Rough figures, taken from calculations and perturbed at random

Formula & Symmetry & Case & Theory & Migration barrier for 3D percolation [eV] \\
\hline
monoclinic HfO₂ & P2₁/c & migration of the Ag interstitial, singly positive & approximate r2SCAN & 2.47 \\